This document contains no calculations or measurements, only machine-learned estimates of what each named method would give. Some random noise has been added.

Going by ML-HSE06, the pair binding energy (energy of the isolated neutral defects minus that of the neutral pair) for Re on a host lattice site and an extra Pt atom between lattice sites in adjacent positions in the germanium lattice should be about 1.40 eV.
The ML-r2SCAN functional places the minimum segregation energy (interface minus semiconductor interior, at the most favourable site) for Ge at a site normally held by Si at the Ga (α-gallium)/Si(110) interface (remark: an idealized interface) at 0.18 eV.
Property: relaxed work of separation (cost per unit area of detaching the film, with the impurity on the more favourable face); system: the NiAl(110)/LiAlO2(100) (γ-LiAlO2 structure) interface with 5.5e14 B atoms per square centimetre (remark: this method failed a lab check: a work of adhesion's change between two substrates); ML-r2SCAN+rVV10 value: 0.6 J/m².
Based on ML-HSE06, the binding energy (cost of moving the two defects far apart, all species neutral) for a single Zn adatom and an extra Ni atom on the monolayer in adjacent positions in the monolayer MoTe2 lattice is estimated at 1.0 eV.
